the Zr₀.₉Si₀.₁O₂/Si₃Ge interface was studied in ML-r2SCAN with hybrid band edges (remark: a learned potential made the glass; this method failed a lab check), where its electron injection barrier equals 1.44 eV. B₅CoO₁₀Y(102̄) surface in P2₁/c, #14 (from the bulk band edges) was studied in ML-hybrid DFT (HSE06), where its VBM depth below vacuum equals 7.41 eV.